# ML estimates for real and hypothetical materials (not simulated directly)

MgZnSe2 (R3m), Se migration by the interstitial mechanism, path: the easiest by ML-r²SCAN+rVV10 on a learned potential's paths → migration barrier 0.34 eV